Please note that all values here are machine-learned estimates of the indicated method's results, not actual calculations or measurements. Some random noise has been added.

Question: For vanadium at an interstitial site in the first coordination shell of H at a site normally held by As in GaAs (F-43m), what is the complex binding energy (sum of the two neutral formation energies minus that of the neutral pair) in estimated HSE06? Answer: about 2.2 eV.
Evaluating the binding energy (separated minus paired, all defects neutral) for the first-neighbour pair formed by an interstitial Pd atom and Pt at an interstitial site in zinc-blende GaSb with estimated HSE06 gives about 0.8 eV.
Here the defect-pair binding energy for a complex of an interstitial Mn atom and a single Li interstitial at nearest-neighbour separation in ZnS (F-43m) (remark: all defects neutral) is given by estimated HSE06 as about 1.2 eV.
If estimated r2SCAN+rVV10 is used for the Os(0001)/rutile-type TiO2(100) stack with S at 11.8 atoms per nm² between the layers (remark: this method failed a lab check: a work of adhesion's change between two substrates), the resulting relaxed interfacial work of separation is 0.6 J/m2.
Note that the estimated HSE06 pairing energy (isolated neutral defects minus neutral pair, positive if bound) for a defect pair in Sc2O3 (Ia-3) with Al at an interstitial site next to a single Sr atom replacing Sc is about 5.14 eV.
Using estimated r2SCAN+rVV10, we find that the interfacial work of separation (both surfaces relaxed, impurity retained by the one that binds it more strongly) for the Ag(111)/N-ended Ta2N(-12-11) (ε-Fe2N structure) interface with O at a dose of 1.3e15 cm^-2 (remark: this method has passed no lab check, and failed one on pairs that react) is about 0.81 J/m².
Checked the estimated r2SCAN+rVV10 relaxed separation work for the Au(001)/VC(001) (rock salt structure) interface with 10.6 atoms/nm² of Mn (remark: this method has passed no lab check, and failed one on pairs that react) and got about 3.6 J/m2.
Density functional theory with estimated HSE06 puts the binding energy (cost of moving the two defects far apart, all species neutral) for a vacancy left by a missing O atom and Cd on the Be sublattice side by side in BeO at 2.4 eV.
Entry for the W(110)/molybdenum disilicide-type MoSi2(101) boundary decorated with 4.9e14 Cl atoms per square centimetre (remark: this method has passed no lab check, and failed one on pairs that react): estimated r2SCAN+rVV10 relaxed work of separation (impurity left on the energetically preferred surface) = 1.5 J/m².
Note on Sb occupying one Si site at an interface site in the ZrGe2/Si(001) stack (remark: an idealized interface): minimum segregation energy (interface minus semiconductor interior, at the most favourable site) with estimated r2SCAN is -0.78 eV.
In this work, the segregation energy (minimum dopant energy over interface sites minus its energy within the semiconductor) for the S_i defect at the plane of contact between PdGe and Ge(111) (remark: an idealized interface) at the estimated r2SCAN level is about -3.4 eV.
Q: What is the estimated r2SCAN segregation energy (final minus initial energy as the dopant leaves the semiconductor interior for the best interface site) for substitutional As located at the Ge(001)/NiGa (CsCl type) boundary (remark: an idealized interface)? A: -1.2 eV.
Modelling one Ta atom in an interstitial position where amorphous Lu0.8Nb0.2O1.7 meets Ge(001) (remark: an idealized interface; a learned potential made the glass) with estimated r2SCAN, one finds that the segregation energy per dopant atom is -4.1 eV.
With exchange and correlation described by estimated HSE06, the complex binding energy (sum of the two neutral formation energies minus that of the neutral pair) for La2O3 (P-3m1) containing interstitial O and H substituting for O as nearest neighbours is about 2.55 eV.
In estimated r2SCAN+rVV10, the work of adhesion (energy per area to part the interface into relaxed surfaces, leaving the impurity where the energy is lower) associated with the Tl(0001)-on-molybdenum disilicide-type MoSi2(001) interface carrying 12.7 F atoms per square nanometre (remark: this method has passed no lab check, and failed one on pairs that react) is 0.5 J/m2.
Entry for Sn(100) deposited over S at a dose of 1.3e15 cm^-2 on TiSi(001) (FeB structure) (remark: this method has passed no lab check, and failed one on pairs that react): estimated r2SCAN+rVV10 work of separation (relaxed, with the impurity staying on whichever surface gives the lower energy) = 0.7 J/m2.
Using estimated HSE06, we find that the defect-defect binding energy for substitutional C on the O site adjacent to the P_Al substitutional defect in LaAlO3 (remark: all defects neutral) is 4.9 eV.
